Surrogate-model predictions

tetragonal SrMoO$_4$(112) covered by fergusonite GdNbO$_4$(010) by ML-r2SCAN+rVV10 → work of interfacial separation 1.05 J/m^2
P63/mmc Zn(0001) on P-3m1 Pd3P2S8(0001) by ML-r2SCAN+rVV10 (remark: this method failed a lab check: work of separation) → work of interfacial separation 0.18 J/m^2
Fm-3m NdTe(100) on Pm-3m PbTiO3(100) by ML-r2SCAN+rVV10 (remark: this method failed a lab check: work of separation) → work of interfacial separation 1.31 J/m^2
β-W(110) covered by hexagonal NbAu$_2$(10-11) by ML-r2SCAN+rVV10 → work of interfacial separation 4.4 J/m^2